Machine-learning estimates, not calculations

## MgB$_{9}$N (0001) (R-3m) grown on Si (100) (Fd-3m)
estimated r2SCAN+rVV10 results
work of separation: 2.52 J/m²

## F-43m ScPdSb(110) on I4/mmm Na3PaF8(110)
estimated r2SCAN+rVV10 results
work of separation: 0.97 J/m²

## ScBO$_{3}$ (10-14) (R-3c) grown on SiO$_{2}$ (100) (I-42d)
estimated r2SCAN+rVV10 results
work of separation: 2.29 J/m²

## P-6m2 ZrTe(10-11) on Im-3m Li(100)
estimated r2SCAN+rVV10 results
work of separation: 1.46 J/m²

## film of Zn (0001) on FeB-structured HfSi (210)
estimated r2SCAN+rVV10 results
remark: this method has passed no lab check, and failed one on pairs that react
work of separation: 1.88 J/m²

## Ce(001) on Ta-ended Ta2N(10−11) (ε-Fe2N structure)
estimated r2SCAN+rVV10 results
remark: this method has passed no lab check, and failed one on pairs that react
work of separation: 3.77 J/m²

## Cu(001) on Sr-ended SrVO3(001) (cubic perovskite structure)
estimated r2SCAN+rVV10 results
remark: this method has passed no lab check, and failed one on pairs that react
work of separation: 1.01 J/m²

## Zn (0001) (P6$_{3}$/mmc) grown on Rb$_{2}$PtC$_{2}$ (10-10) (P-3m1)
estimated r2SCAN+rVV10 results
remark: this method failed a lab check: work of separation
work of separation: 0.38 J/m²

## I41md NbP(103) on Cmmm Ta5B6(010)
estimated r2SCAN+rVV10 results
work of separation: 3.86 J/m²

## ZnS (110) (F-43m) grown on Li$_{2}$AgSb (110) (F-43m)
estimated r2SCAN+rVV10 results
work of separation: 0.62 J/m²

## Pmmn CuTe(001) on Pm-3m FeNi3(100)
estimated r2SCAN+rVV10 results
work of separation: 1.74 J/m²

## film of Re (0001) on zircon-structured HfSiO$_{4}$ (100)
estimated r2SCAN+rVV10 results
remark: this method failed a lab check: a work of adhesion's change between two substrates
work of separation: 0.95 J/m²

## SrF$_{2}$ (110) (Fm-3m) grown on ZnSnAs$_{2}$ (100) (I-42d)
estimated r2SCAN+rVV10 results
work of separation: 0.55 J/m²

## ScPtSb (110) (F-43m) grown on BN (110) (F-43m)
estimated r2SCAN+rVV10 results
work of separation: 1.15 J/m²

## Pm-3m ScPd3(100) on Fddd TiSi2(111)
estimated r2SCAN+rVV10 results
work of separation: 3.49 J/m²

## Pd$_{20}$Te$_{7}$ (01-12) (R-3) grown on NdSF (001) (P4/nmm)
estimated r2SCAN+rVV10 results
remark: this method failed a lab check: work of separation
work of separation: 1.01 J/m²

## ZrSiO$_{4}$ (100) (I4$_{1}$/amd) grown on K$_{2}$O (111) (Fm-3m)
estimated r2SCAN+rVV10 results
work of separation: 0.41 J/m²

## Cmcm NiB(010) on C2/m BaBiO3(111)
estimated r2SCAN+rVV10 results
remark: this method failed a lab check: work of separation
work of separation: 1.79 J/m²

## Yb (111) (Fm-3m) grown on SrTe (100) (Fm-3m)
estimated r2SCAN+rVV10 results
remark: this method failed a lab check: work of separation
work of separation: 0.65 J/m²

## ZrOS (100) (P2$_{1}$3) grown on ZnGa$_{2}$Se$_{4}$ (001) (I-4)
estimated r2SCAN+rVV10 results
work of separation: 2.02 J/m²

## CsICl$_{2}$ (10-11) (R-3m) grown on LiOH (001) (P4/nmm)
estimated r2SCAN+rVV10 results
work of separation: 0.2 J/m²

## TiTc (110) (Pm-3m) grown on W (110) (Im-3m)
estimated r2SCAN+rVV10 results
work of separation: 6.81 J/m²

## Pm-3m RuAl(110) on P63/mmc LiO(11-20)
estimated r2SCAN+rVV10 results
remark: this method failed a lab check: work of separation
work of separation: 4.84 J/m²

## Dy (10-10) (P6$_{3}$/mmc) grown on WC (11-20) (P-6m2)
estimated r2SCAN+rVV10 results
work of separation: 3.73 J/m²

## Ni$_{3}$Se$_{2}$ (01-12) (R32) grown on MnPd (001) (P4/mmm)
estimated r2SCAN+rVV10 results
work of separation: 2.72 J/m²

## GeTe (11-20) (R3m) grown on Cu$_{2}$SiS$_{3}$ (010) (Cc)
estimated r2SCAN+rVV10 results
work of separation: 0.37 J/m²

## K$_{2}$PtS$_{2}$ (011) (Immm) grown on BaMoO$_{4}$ (101) (I4$_{1}$/a)
estimated r2SCAN+rVV10 results
work of separation: 0.5 J/m²

## Dy (10-10) (P6$_{3}$/mmc) grown on GaN (10-10) (P6$_{3}$mc)
estimated r2SCAN+rVV10 results
remark: this method failed a lab check: work of separation
work of separation: 3.01 J/m²

## Fd-3m Fe3O4(110) on Cc Cu2SiS3(010)
estimated r2SCAN+rVV10 results
remark: this method failed a lab check: work of separation
work of separation: 0.89 J/m²

## I41/amd Sn(100) on P-31m CdAs2O6(10-11)
estimated r2SCAN+rVV10 results
remark: this method failed a lab check: work of separation
work of separation: 0.77 J/m²

## Fd-3m C(110) on P213 FeSi(110)
estimated r2SCAN+rVV10 results
work of separation: 4.23 J/m²

## KNiF$_{3}$ (100) (Pm-3m) grown on NaCl (110) (Fm-3m)
estimated r2SCAN+rVV10 results
work of separation: 0.64 J/m²